According to ML-r²SCAN+rVV10 with HSE06 band edges, a Ga_Sn center in Cu2CdSnS2Se2 (C2) (in the growth environment that most promotes this defect) (remark: further charges may be stable) has a formation energy with Fermi level in mid gap of 0.51 eV.